formula & method & remark & ΔE$_f$ [eV atom⁻¹] \\
\hline
glassy silicon yttrium tantalum oxide (Y/(Si+Y+Ta) = 0.27, Ta/(Si+Y+Ta) = 0.05) & ML-r2SCAN meta-GGA & a learned potential made the glass & -3.14 \\
glassy Se-Sb (14 at.% Sb, balance Se) & ML-r2SCAN+D3 & a learned potential made the glass & 0.03 \\
amorphous Mg70Ge30 oxynitride with 32% N & ML-r2SCAN meta-GGA & a learned potential made the glass & -2.00 \\
glassy Te-As-Sb-S (33 at.% As, 4 at.% Sb and 4 at.% S, balance Te) & ML-r2SCAN+D3 & a learned potential made the glass & 0.10 \\
glassy Te-As-Sb (31 at.% As and 13 at.% Sb, balance Te) & ML-r2SCAN+D3 & a learned potential made the glass & 0.09 \\
glassy S-Ge-Ta-Se (26 at.% Ge, 23 at.% Ta and 6 at.% Se, balance S) & ML-r2SCAN+D3 & a learned potential made the glass & -0.70 \\
amorphous Mg75Si25 oxynitride with 32% N & ML-r2SCAN meta-GGA & a learned potential made the glass & -2.22 \\
glassy LaSiAlON (27.3 at.% La, 9.8 at.% Si, 2 at.% Al, 56.1 at.% O and 4.9 at.% N) & ML-r2SCAN meta-GGA & a learned potential made the glass & -3.31 \\
glassy Se-Sb-Ge (9 at.% Sb and 8 at.% Ge, balance Se) & ML-r2SCAN+D3 & a learned potential made the glass & -0.03 \\
glassy gallium magnesium oxide (Mg/(Ga+Mg) = 0.46) & ML-r2SCAN meta-GGA & a learned potential made the glass & -2.46 \\
glassy Te-Sb-Si (15 at.% Sb and 15 at.% Si, balance Te) & ML-r2SCAN+D3 & a learned potential made the glass & 0.03 \\
glassy Te-Ga-Ge-Sb-Se (21 at.% Ga, 19 at.% Ge, 12 at.% Sb and 12 at.% Se, balance Te) & ML-r2SCAN+D3 & a learned potential made the glass & -0.15 \\
glassy Se-Si-As (29 at.% Si and 22 at.% As, balance Se) & ML-r2SCAN+D3 & a learned potential made the glass & -0.24 \\
glassy Se-Ge-Si-As (12 at.% Ge, 5 at.% Si and 4 at.% As, balance Se) & ML-r2SCAN+D3 & a learned potential made the glass & -0.10 \\
glassy magnesium silicon scandium tantalum oxide (Si/(Mg+Si+Sc+Ta) = 0.21, Sc/(Mg+Si+Sc+Ta) = 0.13, Ta/(Mg+Si+Sc+Ta) = 0.08) & ML-r2SCAN meta-GGA & a learned potential made the glass & -3.02 \\
amorphous Ge13Se14S73 & ML-r2SCAN+D3 & a learned potential made the glass & -0.05 \\
glassy S-Sb-Si (27 at.% Sb and 5 at.% Si, balance S) & ML-r2SCAN+D3 & a learned potential made the glass & -0.22 \\
amorphous Si93Mg7 oxide & ML-r2SCAN meta-GGA & a learned potential made the glass & -2.91 \\
glassy SiTiYON (33.8 at.% Si, 1.8 at.% Ti, 1.1 at.% Y, 43.6 at.% O and 19.6 at.% N) & ML-r2SCAN meta-GGA & a learned potential made the glass & -2.27 \\
glassy LaSiTiON (17.6 at.% La, 16.9 at.% Si, 3.8 at.% Ti, 49.3 at.% O and 12.3 at.% N) & ML-r2SCAN meta-GGA & a learned potential made the glass & -2.95 \\
glassy S-Si-Sb (29 at.% Si and 25 at.% Sb, balance S) & ML-r2SCAN+D3 & a learned potential made the glass & -0.35 \\
glassy AlSiON (24.8 at.% Al, 16.5 at.% Si, 35.8 at.% O and 22.9 at.% N) & ML-r2SCAN meta-GGA & a learned potential made the glass & -2.24 \\
glassy Sb-S-Ge (23 at.% S and 18 at.% Ge, balance Sb) & ML-r2SCAN+D3 & a learned potential made the glass & -0.03 \\
glassy tantalum gallium scandium oxide (Ga/(Ta+Ga+Sc) = 0.4, Sc/(Ta+Ga+Sc) = 0.08) & ML-r2SCAN meta-GGA & a learned potential made the glass & -2.76 \\